Estimates for ideal, clean interfaces

| formula | theory | remark | work of separation [J/m²] |
|---|---|---|---|
| Pm-3m PaIr3(111) on Fm-3m SrCl2(111) | surrogate r²SCAN+rVV10 | this method failed a lab check: work of separation | 0.7 |